# Approximate values from a learned model for real and hypothetical materials

1. lithium strontium vanadate in #63: ML-r²SCAN highest polar LO phonon frequency 959 cm-1